This document contains no calculations or measurements, only machine-learned estimates of what each named method would give. Some random noise has been added.

When a single Se atom replacing Si at the plane of contact between PdSi (MnP type) and Si(110) (remark: an idealized interface) is treated with ML-r2SCAN, the minimum segregation energy (interface minus semiconductor interior, at the most favourable site) is about -2.07 eV.
With ML-r2SCAN, the interfacial dopant segregation energy for Sn substituting for Si where Ir meets Si(001) (remark: an idealized interface) is -0.5 eV.
ML-r2SCAN predicts the best-site segregation energy for one Au atom in an interstitial position at the Si(001) face beneath a layer of amorphous AlO1.29N0.14 (remark: an idealized interface; a learned potential made the glass) to be about -0.9 eV.
The ML-r2SCAN data give the best-site segregation energy for GdSi2 (ThSi2 type) on Ge(001) with S at an interstitial site at the interface (remark: an idealized interface) as -4.4 eV.
Going by ML-r2SCAN, the interface segregation energy (lowest-energy interface site minus semiconductor bulk site) for Ga at a site normally held by Si where Mg meets Si(110) (remark: an idealized interface) should be about -1.2 eV.
Property: segregation energy (best interface site versus semiconductor bulk, negative values favour pile-up); system: N on a host lattice site at the junction of IrGa and Si(110) (remark: an idealized interface); ML-r2SCAN value: about -2.5 eV.
The interface segregation energy that ML-r2SCAN assigns to the vanadium interstitial sitting between the Cd film and the Si(110) surface (remark: an idealized interface) is about -0.58 eV.
The ML-r2SCAN value of the energy of segregation (dopant at the optimal interface site minus dopant in the semiconductor) for an interface between Pt2Si and Si(111) containing an interstitial Ta atom (remark: an idealized interface) is -2.53 eV.
Our ML-r2SCAN estimate of the interface segregation energy (referenced to the dopant inside the semiconductor, negative if the best interface site attracts it) for Te on the Si sublattice at the boundary between Si(001) and a film of Ta2Co (remark: an idealized interface) is about -1.6 eV.
We consider an interstitial Ag atom at the amorphous La0.8Si0.2O1.6/Si(001) interface (remark: an idealized interface; a learned potential made the glass), for which the ML-r2SCAN interface segregation energy (lowest-energy interface site minus semiconductor bulk site) is -0.4 eV.
The dopant segregation energy (best interface site relative to the semiconductor interior, negative if the interface is preferred) obtained with ML-r2SCAN for Be on a host lattice site at the NbSi2 (CrSi2 type)/SiGe(110) interface (remark: an idealized interface) is -1.2 eV.
Applied to an extra Co atom between lattice sites at an interface site in the VGe2 (CrSi2 type)/Ge(110) stack (remark: an idealized interface), ML-r2SCAN gives the bulk-to-interface transfer energy (dopant energy at the best interface site minus that in the semiconductor) as -2.1 eV.
If you need the segregation energy (energy change on moving the dopant from inside the semiconductor to its most stable interface site) for the Cr interstitial at the interface between Au3Zn and Si(111) (remark: an idealized interface), ML-r2SCAN gives about -0.78 eV.
